Surrogate-model predictions

Q: What does estimated r2SCAN+rVV10 give for Ir(110) [Fm-3m] deposited on ZrIr3(111) [Pm-3m]?
A: The work per unit area to separate the interface into two free surfaces is 5.03 J/m².

Q: What does estimated r2SCAN+rVV10 give for SrSn(111) [Cmcm] deposited on FeRh(100) [Pm-3m]?
A: The work per unit area to separate the interface into two free surfaces is 2.38 J/m².

Q: What does estimated r2SCAN+rVV10 give for NiB(010) [Cmcm] deposited on CoSi2(110) [Fm-3m]?
A: The work per unit area to separate the interface into two free surfaces is 3.3 J/m².

Q: What does estimated r2SCAN+rVV10 give for Hf2Te(001) [C2/m] deposited on BaPd(111) [Cmcm]?
A: The work per unit area to separate the interface into two free surfaces is 1.13 J/m².